formula; space group; theory; r2SCAN gap with SOC [eV]
SiNbO5H; No. 15; ML-r2SCAN+SOC; 3.32
Sc2O5Si; No. 20; ML-r2SCAN+SOC; 4.87
C10H14Ni2I2Re4As2; No. 14; ML-r2SCAN+SOC; 1.10
Rb3Al2Bi3; Cmcm; ML-r2SCAN+SOC; 0.47
Ag2HfP2O8; No. 147; ML-r2SCAN+SOC; 3.37
Y2Te2S; No. 63; ML-r2SCAN+SOC; 0.41
ordered CdSn0.5Ge0.5P2; No. 82; ML-r2SCAN+SOC; 0.99
YAsS3; Pna21; ML-r2SCAN+SOC; 1.42
CuYSnSe2S; No. 63; ML-r2SCAN+SOC; 1.31
silver lead bromide AgPb2Br5; No. 15; ML-r2SCAN+SOC; 1.80
B6H10O; P212121; ML-r2SCAN+SOC; 5.40
cesium silver calcium telluride CsAgCaTe2; No. 62; ML-r2SCAN+SOC; 1.77
NOBrF4; No. 108; ML-r2SCAN+SOC; 2.22
Bi2SeS5; Cmcm; ML-r2SCAN+SOC; 0.52
Sr4SbSe2Br; I4/mmm; ML-r2SCAN+SOC; 1.21
barium platinum vanadium oxide BaPtV2O8; No. 147; ML-r2SCAN+SOC; 2.30
cerium hafnium thallium telluride Ce2HfTl6Te9; No. 112; ML-r2SCAN+SOC; 0.74
potassium calcium strontium bromide KCaSrBr5; No. 15; ML-r2SCAN+SOC; 4.94
C4H12AgSbSe5; No. 9; ML-r2SCAN+SOC; 1.59
C14H14MnCl2N2O; No. 2; ML-r2SCAN+SOC; 1.96
copper indium gallium selenide CuInGa4Se8; No. 5; ML-r2SCAN+SOC; 0.78
Ag2CdCl4; Imma; ML-r2SCAN+SOC; 2.07
strontium yttrium protactinium nitride Sr2Y3PaN6; No. 12; ML-r2SCAN+SOC; 1.15
As2S3; P21/m; ML-r2SCAN+SOC; 1.20
Nb2Ti2Na2I6O25; No. 160; ML-r2SCAN+SOC; 2.81
Bi8Se6IBr3Cl4O2; P1; ML-r2SCAN+SOC; 1.06
Mn4Sn2TeSe7; I4/m; ML-r2SCAN+SOC; 0.35
KTe3O6Cl; No. 8; ML-r2SCAN+SOC; 3.22
titanium rhodium iridium arsenide Ti2RhIrAs2; No. 6; ML-r2SCAN+SOC; 1.18
rubidium lithium rhodium bromide Rb2LiRhBr6; No. 164; ML-r2SCAN+SOC; 1.63
cesium sodium strontium sulfide CsNaSrS2; No. 119; ML-r2SCAN+SOC; 3.21
lithium plutonium bromide Li2PuBr6; No. 162; ML-r2SCAN+SOC; 0.91